In2Tl in Cmcm / ML-DFT-r2SCAN / estimated electronic band gap Eg with SOC included: 0.0 eV